Calculated results with some random noise added

- monoclinic HfO2 (P21/c), Ca on Hf's site next to Lu on Hf's site: approximate HSE06 (remark: the host may rearrange around Ca_Hf–Lu_Hf(+1); the host may rearrange around Ca_Hf(0)) binding energy (positive if they attract) (Ca_Hf(0) + Lu_Hf(+1) → Ca_Hf–Lu_Hf(+1)) 1.05 eV